Surrogate-model predictions

Calculations on Fd-3m YIr2(110) on Pbcn BiVO4(010) with surrogate r2SCAN+rVV10 (remark: this method failed a lab check: work of separation) yield a separation work of 2.33 J/m^2.

Calculations on I4/mmm K2HgO2(001) on P42/mnm GeO2(100) with surrogate r2SCAN+rVV10 yield a separation work of 0.33 J/m^2.

Calculations on Pm-3m LaB6(111) on P63/mmc CuS(0001) with surrogate r2SCAN+rVV10 yield a separation work of 1.32 J/m^2.

With surrogate r2SCAN+rVV10, we obtain for Cu2GeTe3(121) [Imm2] on a ScRh3(111) [Pm-3m] substrate a separation work of 2.66 J/m^2.

With surrogate r2SCAN+rVV10, we obtain for W(110) [Im-3m] on a W2B(211) [I4/mcm] substrate a separation work of 6.36 J/m^2.

With surrogate r2SCAN+rVV10, we obtain for Cmcm Zr3AlN(001) on Fm-3m SrF2(110) (remark: this method failed a lab check: work of separation) a separation work of 0.9 J/m^2.

Calculations on Pm-3m TmAu(100) on Fdd2 Y3Ge5(011) with surrogate r2SCAN+rVV10 yield a separation work of 2.54 J/m^2.

With surrogate r2SCAN+rVV10, we obtain for Zr3Al3C5(0001) [P63/mmc] on a ZnAl2O4(111) [Fd-3m] substrate (remark: this method failed a lab check: work of separation) a separation work of 2.35 J/m^2.

Calculations on YH2(110) [Fm-3m] on a K(110) [Im-3m] substrate with surrogate r2SCAN+rVV10 yield a separation work of 0.58 J/m^2.

With surrogate r2SCAN+rVV10, we obtain for ThRh3(100) [Pm-3m] on an AgCuS(010) [Cmcm] substrate (remark: this method failed a lab check: work of separation) a separation work of 3.31 J/m^2.

With surrogate r2SCAN+rVV10, we obtain for MoSi2(001) [I4/mmm] on a WB(112) [I41/amd] substrate a separation work of 3.58 J/m^2.

Calculations on Ge2As2Te5(0001) [P-3m1] on a ZrO2(111) [Fm-3m] substrate with surrogate r2SCAN+rVV10 yield a separation work of 0.3 J/m^2.